Learned estimates of DFT results for materials that may not exist.

ML-r²SCAN+rVV10 run on LiGaHfBr6 (space group P-31c, trigonal) (remark: without LO-TO splitting) finished: ω_max(Γ) = 267 cm^-1